Rough figures, taken from calculations and perturbed at random.

For Au(111) on TeO2(101) (paratellurite structure) (remark: this method failed a lab check: a work of adhesion's change between two substrates), approximate r2SCAN+rVV10 gives the work of separation as 0.2 J/m².
Q: What is the approximate r2SCAN+rVV10 work of separation for Fd-3m MgRh2O4(100) on Pnma SrHfO3(010)? A: 2.4 J/m².
Using approximate r2SCAN+rVV10, we find that the work of separation for the hexagonal ZnO (0001)A/cubic BP (111)B interface is 3.78 J/m².
Density functional theory with approximate r2SCAN+rVV10 puts the work of separation for P4/mmm K2PtCl4(111) on R-3m AgScO2(01-12) at about 1.0 J/m².
Checked the approximate r2SCAN+rVV10 work of separation for a film of Bi (0001) on Ti-terminated Ti2AlC (0001) and got about 2.76 J/m².
When the tetragonal KAlF4 (001)/cubic MgTe2 (100) interface is treated with approximate r2SCAN+rVV10, the work of separation is about 0.2 J/m².
For the hexagonal Ti5Si3 (0001)/orthorhombic Ag3PS4 (010) interface (remark: this method failed a lab check: work of separation), the work of separation expected from approximate r2SCAN+rVV10 is about 2.32 J/m².
The approximate r2SCAN+rVV10 number for the work of separation of the cubic Ir2P (110)/orthorhombic Ag2GeO3 (001) interface (remark: this method failed a lab check: work of separation) is 2.30 J/m².
For the work of separation of the cubic Cs2GeF6 (110)/cubic C (110) interface, approximate r2SCAN+rVV10 yields about 0.42 J/m².
For the work of separation for the tetragonal CaCrO4 (110)/hexagonal ZnO (10-10) interface, the approximate r2SCAN+rVV10 value is about 0.89 J/m².
The approximate r2SCAN+rVV10 value of the work of separation for the orthorhombic Nb2B3 (010)/cubic Lu2Ti2O7 (100) interface (remark: this method failed a lab check: work of separation) is about 1.85 J/m².
As for Re(0001) on HfC(001) (rock salt structure), the work of separation with approximate r2SCAN+rVV10 comes out at 3.8 J/m².
Approximate r2SCAN+rVV10 predicts the work of separation for Fm-3m Ni(100) on P4/nmm SnO(001) (remark: this method failed a lab check: work of separation) to be 1.89 J/m².
The approximate r2SCAN+rVV10 functional places the work of separation for the cubic Bi4Si3O12 (110)/orthorhombic BaPdS2 (010) interface at 0.58 J/m².
If approximate r2SCAN+rVV10 is used for the orthorhombic Pt2Ge3 (100)/cubic Mo3Ge (111) interface, the resulting work of separation is 4.30 J/m².
Note on the tetragonal YSi2 (001)/hexagonal MoS2 (0001) interface (remark: this method failed a lab check: work of separation): work of separation with approximate r2SCAN+rVV10 is 0.26 J/m².
